Task: estimate the ML-r2SCAN+rVV10 result for CuLaCaTe2S (Cmcm, no. 63).
Answer: estimated least direct gap slope with log volume 1.50 eV

Q: What does ML-r²SCAN give for YCuAl (P2)?
A: The colour CIELAB (L*) is 78.2.